# Output of a DFT surrogate for materials that may not exist

Q: What does ML-r2SCAN+rVV10 give for amorphous Ti39Se30Te31 (remark: a learned potential made the glass)?
A: The density is 4.94 g/cm³.

Task: estimate the ML-r2SCAN+rVV10 result for amorphous Hf92Sr8 oxynitride with 55% N (remark: a learned potential made the glass).
Answer: density 9.60 g/cm³